Note: every value here is a machine-learned estimate of the named method's result; none was calculated or measured. Some random noise has been added.

According to estimated HSE06, the total binding energy (neutral cluster relative to all its separate neutral parts, positive if bound) for a single GaBV defect in Ge equals about 0.6 eV.
We report the estimated HSE06 binding energy (energy released when two neutral defects form a neutral pair) for a defect pair in SiGe, ordered as zinc blende (the real alloy is random) with Na at an interstitial site next to substitutional P on the Ge site as 0.95 eV.
For reference, the estimated HSE06 neutral-pair binding energy (positive when the pair is more stable than its separate neutral parts) for Bi on the Ge sublattice and In on the Ge sublattice on neighbouring sites in Ge is about 1.1 eV.
If estimated HSE06 is used for SiGe with P at a site normally held by Si sitting right next to the Zr interstitial, the resulting neutral binding energy (referenced to the two isolated neutral defects, positive if pairing is favoured) is about 0.80 eV.
According to estimated HSE06, the neutral binding energy (referenced to the two isolated neutral defects, positive if pairing is favoured) for Al occupying one Si site immediately neighbouring Nb occupying one Ge site in SiGe (F-43m) equals 0.6 eV.
Estimated HSE06 predicts the defect-defect binding energy for a single Pd interstitial and substitutional Mn side by side in silicon (remark: all defects neutral) to be 1.6 eV.
Our estimated HSE06 estimate of the pair stabilization energy (energy saved by combining two neutral defects into a neutral complex) for Al occupying one Ge site and a single Co atom replacing Ge side by side in SiGe, ordered as zinc blende (the real alloy is random) is about 0.2 eV.
What does estimated HSE06 give for the binding energy (cost of moving the two defects far apart, all species neutral) of a single S interstitial in the first coordination shell of the Te_Ge substitutional defect in Ge (Fd-3m)? 0.9 eV.
Note that the estimated HSE06 pair stabilization energy (energy saved by combining two neutral defects into a neutral complex) for an interstitial Zn atom and a substitutional Be atom on neighbouring sites in silicon is 2.3 eV.
Within the estimated HSE06 approximation, the incremental binding energy (separate cluster and interstitial minus the combined complex, all neutral) for Ag at an interstitial site bound to the vacancy-centred SiV cluster in germanium takes the value 4.0 eV.
The table lists the estimated HSE06 pairing energy (isolated neutral defects minus neutral pair, positive if bound) for SiGe, ordered as zinc blende (the real alloy is random) with the Zr-on-Ge substitution sitting right next to an extra O atom between lattice sites as 1.83 eV.
Result for the 1NN complex of the As-on-Si substitution with a substitutional Se atom in Si, estimated HSE06 level, pair stabilization energy (energy saved by combining two neutral defects into a neutral complex): 0.8 eV.
For the pair binding energy (neutral charge states, negative if unbound) for SiGe (F-43m) with the V_Ge defect sitting right next to an extra C atom between lattice sites, the estimated HSE06 value is about 3.45 eV.
Checked the estimated HSE06 sequential binding energy (energy with which the preformed neutral cluster holds one further neutral interstitial) for a single O interstitial attached to a vacancy with three B on neighbouring lattice sites in Si and got about 2.0 eV.
